* BaO [Fm-3m], (210) surface, from the bulk band edges: ML-r2SCAN meta-GGA E_vac − E_VBM 3.11 eV
* Hg0.3125Mg0.6875Se0.75Te0.25/Hg0.4375Cd0.5625Se heterojunction, coherently strained to (001)-oriented AlP0.0625Sb0.9375: ML-HSE06 with spin–orbit coupling (remark: this method failed a lab check) valence band offset of Hg0.3125Mg0.6875Se0.75Te0.25 with respect to Hg0.4375Cd0.5625Se -0.16 eV
* Pd(001) on a Si-terminated CoSi(111) substrate: ML-r2SCAN+rVV10 (remark: this method failed a lab check) ideal work of separation (W_sep) 4.02 J/m2
* CdSnAsP [I212121], (001) surface: ML-r2SCAN+rVV10 E_vac − E_VBM 5.24 eV